Learned estimates of DFT results for materials that may not exist (not calculations)

Compound	Symmetry	Theory	Result
Mg13Ga7CuPt4	P3m1	ML-r2SCAN	Pugh's ratio B/G 1.95
AcAgSe2	No. 14	ML-r2SCAN	energy separation between the two lowest conduction bands 0.62 eV
C18H15BrN2	P-1	ML-r2SCAN+rVV10	predicted direct gap E_g^dir 2.93 eV
Ca2Al3Si	No. 25	ML-r2SCAN	unscreened plasma energy (minimum over polarisation directions) 3.30 eV